# Estimates from a network trained on simulations for known or invented materials

film of Cu$_2$ZnGeTe$_4$(001) on SrS(100) by ML-r²SCAN+rVV10 with HSE06 band edges => valence band offset of Cu$_2$ZnGeTe$_4$ with respect to SrS 1.5 eV
film of AgCl(100) on GaSb(110) by ML-r²SCAN+rVV10 with HSE06 band edges => valence band offset of AgCl with respect to GaSb -1.7 eV
C2/c Y2SiO5(10-1) on C2/m HgCdO2(100) by ML-r²SCAN+rVV10 with HSE06 band edges => valence band offset of Y$_2$SiO$_5$ with respect to HgCdO$_2$ -0.9 eV
film of tetragonal ZrO$_2$(001) on La$_2$Si$_2$O$_7$(011), lattice match 2 by ML-r²SCAN+rVV10 with HSE06 band edges => valence band offset of ZrO$_2$ with respect to La$_2$Si$_2$O$_7$ -1.3 eV
Fm-3m K2SiF6(110) on P-43m Cu3NbSe4(110) by ML-r²SCAN+rVV10 with HSE06 band edges => valence band offset of K$_2$SiF$_6$ with respect to Cu$_3$NbSe$_4$ -5.6 eV
Pbca PdSe2(001) on Pnma LaYO3(100) by ML-r²SCAN+rVV10 with HSE06 band edges => valence band offset of PdSe$_2$ with respect to LaYO$_3$ 1.7 eV
film of Ba$_3$SiO$_5$(112) on BaSnO$_3$(100) by ML-r²SCAN+rVV10 with HSE06 band edges => valence band offset of Ba$_3$SiO$_5$ with respect to BaSnO$_3$ 1.4 eV
film of SrF$_2$(111) on NaHoS$_2$(0001) by ML-r²SCAN+rVV10 with HSE06 band edges (remark: 4f levels left out) => valence band offset of SrF$_2$ with respect to NaHoS$_2$ -4.8 eV
film of RbCl(110) on orthorhombic BaTiO$_3$(010) by ML-r²SCAN+rVV10 with HSE06 band edges => valence band offset of RbCl with respect to BaTiO$_3$ -1.2 eV
film of AgInTe$_2$(001) on Cu$_2$HgSiTe$_4$(110), lattice match 2 by ML-r²SCAN+rVV10 with HSE06 band edges => valence band offset of AgInTe$_2$ with respect to Cu$_2$HgSiTe$_4$ 0.0 eV
C2/m MgV2O6(10-1) on P63mc CdSe(10-10) by ML-r²SCAN+rVV10 with HSE06 band edges => valence band offset of MgV$_2$O$_6$ with respect to CdSe -2.7 eV
film of YFeO$_3$(100) on La$_2$Hf$_2$O$_7$(110) by ML-r²SCAN+rVV10 with HSE06 band edges => valence band offset of YFeO$_3$ with respect to La$_2$Hf$_2$O$_7$ 0.2 eV